Crystal & Symmetry & System & Theory & Remark & Result \\
\hline
SrCaLaInCu2O7 & P1 & - & ML-r2SCAN and HSE06 & - & wavenumber of the most intense infrared band 363 1/cm \\
CoInGe2 & Cmcm & - & ML-r2SCAN & - & Fermi-level density of states 0.316 per eV per atom \\
SrCu2Te2 & Fddd & - & ML-r2SCAN with spin–orbit coupling & - & valence-band spin-splitting constant 0.0000 eV Å \\
ZrNBr & R-3m & Ni on Br's site, in the growth that favours it most & ML-r2SCAN+rVV10 with HSE06 band edges & further charges may be stable & defect formation energy ΔHD,q (q = -1, EF = EV) 3.87 eV \\